ML-DFT (r2SCAN) gives TaMnCo in Imma, #74 an estimated band gap of 0.00 eV.